YPtGa5 (P4/mmm) was studied in ML-DFT (r2SCAN), where its bulk elastic modulus equals 93 GPa.